# Values estimated by a neural network for known or invented materials (not calculations)

We ran ML-r²SCAN on Pb3Ca on amorphous Al2O3 (remark: a learned potential made the glass) and found that its unrelaxed work of separation is 1.28 J/m².

When a largely disordered Sc3Ca electrode on amorphous HfSiO4, with 4.5 interfacial O atoms per nm² is calculated with ML-r²SCAN (remark: a learned potential made the glass), the unrelaxed work of separation is 3.03 J/m².

We ran ML-r²SCAN on a crystalline Zr3Mg electrode on amorphous SiO2 (remark: a learned potential made the glass) and found that its unrelaxed work of separation is 2.76 J/m².

When a HfLa electrode on amorphous HfSiO4 is calculated with ML-r²SCAN (remark: a learned potential made the glass), the unrelaxed work of separation is 2.42 J/m².

We ran ML-r²SCAN on a BiRe electrode on amorphous ZrO2, with 7 interfacial O atoms per nm² (remark: a learned potential made the glass) and found that its unrelaxed work of separation is 1.84 J/m².

When largely disordered La3Cu on amorphous Al2O3 with 7 O/nm² between them is calculated with ML-r²SCAN (remark: a learned potential made the glass), the unrelaxed work of separation is 3.15 J/m².

When OsZr on amorphous ZrO2 is calculated with ML-r²SCAN (remark: a learned potential made the glass), the unrelaxed work of separation is 3.82 J/m².

When a largely disordered Ca3Ni electrode on amorphous HfO2, with 2 interfacial O atoms per nm² is calculated with ML-r²SCAN (remark: a learned potential made the glass), the unrelaxed work of separation is 3.19 J/m².

When a crystalline IrNi electrode on amorphous Al2O3 is calculated with ML-r²SCAN (remark: a learned potential made the glass), the unrelaxed work of separation is 1.35 J/m².

When a ZrRh electrode on amorphous Al2O3 is calculated with ML-r²SCAN (remark: a learned potential made the glass), the unrelaxed work of separation is 2.92 J/m².

We ran ML-r²SCAN on a crystalline Y electrode on amorphous HfSiO4 (remark: a learned potential made the glass) and found that its unrelaxed work of separation is 3.64 J/m².

We ran ML-r²SCAN on a Sr3Sb electrode on amorphous HfO2 (remark: a learned potential made the glass) and found that its unrelaxed work of separation is 2.55 J/m².

When a largely disordered OsPb electrode on amorphous Al2O3, with 4.5 interfacial O atoms per nm² is calculated with ML-r²SCAN (remark: a learned potential made the glass), the unrelaxed work of separation is 1.49 J/m².

We ran ML-r²SCAN on a MgAu electrode on amorphous SiO2 (remark: a learned potential made the glass) and found that its unrelaxed work of separation is 1.08 J/m².

We ran ML-r²SCAN on a crystalline NbZrC2 electrode on amorphous HfSiO4 (remark: a learned potential made the glass) and found that its unrelaxed work of separation is 1.18 J/m².

We ran ML-r²SCAN on a CaHf electrode on amorphous HfO2 (remark: a learned potential made the glass) and found that its unrelaxed work of separation is 2.98 J/m².